Estimates, from a fitted model

ML-estimated energy gap [eV]
Na₃Bi₀.₃S₀.₇ (P6₃/mmc) is 1.19
CuGa₀.₆₃Cr₀.₃₇O₂ is 2.81
Mn₂Ge₀.₉₅Pb₀.₀₅O₄ is 3.65
S₀.₉₂As₀.₀₈O₃ is 3.64
Y₀.₀₅La₀.₉₅FeO₃ is 2.14
Fe₀.₉Pt₀.₁Se₂ is 0.65
Hg₀.₉Ca₀.₁IBr is 2.65
CsSbO₃ is 4.10
AgZn₂AlTe₄ is 1.99
K2Al2O(AsO4)2 is 5.45
Cu₀.₅GePb₁.₆₈In₀.₀₇S₄ is 1.59
NaCa₀.₄Mg₀.₆H₃ is 4.32
RbDySiTe₄ is 1.49
RbLa₃GeO₇ (Pna2₁) is 4.96
Zn0.986Sn0.3775Te0.3775Sb0.259 is 0.77
Tl₂Hg₁.₅Cd₁.₅Te₄ (C2/c) is 0.98
SnS₀.₅₂Se₀.₄₈ is 0.97
LiCaBF6 is 11.76
CrCu₅O₈ is 1.16
BaP₁.₉As₀.₁ is 1.04
Si₀.₁₉Ge₀.₈₁ is 0.93
K₂Pr₁.₉₄La₀.₀₆Sb₂Te₉ is 0.68
BiSBO₂ is 2.30
BiCuOS₀.₃Se₀.₇ is 0.86
YH₂ClO₂ is 6.33
Er₄S₄Cl₃ is 3.27
Cu₀.₉Ag₀.₁AuSe₄ (P2₁/m) is 0.55
ZrO₁.₈₇Se₀.₁₃ is 4.15
Dy₂Pb₂O₇ is 2.79
Cd₀.₀₃Al₀.₉₉P₀.₉₇S₀.₀₁ is 2.48
RbAlBr₃ is 4.18
BiOBr₀.₉I₀.₁ is 2.29